Estimates for ideal, clean interfaces

Within estimated r²SCAN+rVV10, Im-3m Nb(100) on R-3m BaGeF6(10-10) (remark: this method failed a lab check: work of separation) is found to have a work of separation of 1.08 J/m². the Tl (0001)–Si-terminated Mo5Si3 (110) interface was studied in estimated r²SCAN+rVV10 (remark: this method has passed no lab check, and failed one on pairs that react), where its work of separation equals 1.2 J/m². Within estimated r²SCAN+rVV10, Sr(111) on CaSnO3(001) (orthorhombic perovskite structure) (remark: this method failed a lab check: a work of adhesion's change between two substrates) is found to have a work of separation of 2.35 J/m². a film of CdGeAs2 (110) on CdSiAs2 (110) was studied in estimated r²SCAN+rVV10, where its work of separation equals 1.37 J/m².